V4N [C2], (30-1) surface by ML-r2SCAN => work function Φ 4.0 eV